Within ML-HSE, monoclinic Ge3MoCl9 (space group Cc) is found to have an estimated E_gap of 3.4 eV.
švenekite (calcium dihydrogen arsenate) was studied in ML-HSE, where its estimated E_gap equals 6.0 eV.
monoclinic Rb2Cu2USe4 (space group C2/m) was studied in ML-HSE, where its estimated E_gap equals 1.7 eV.
Within ML-HSE, monoclinic RbUGeS4 (space group P21/m) is found to have an estimated E_gap of 1.7 eV.
Within ML-HSE, cubic KSn4Pd3F12 (space group Im-3) is found to have an estimated E_gap of 0.0 eV.
Ca4Pd8Bi3Sb (space group Pm-3m) was studied in ML-HSE, where its estimated E_gap equals 0.0 eV.
Within ML-HSE, rhombohedral Cd4H5ICl4O4 (space group R-3) is found to have an estimated E_gap of 3.3 eV.
Within ML-HSE, orthorhombic Cs2Na2HfSe4 (space group C222) is found to have an estimated E_gap of 3.6 eV.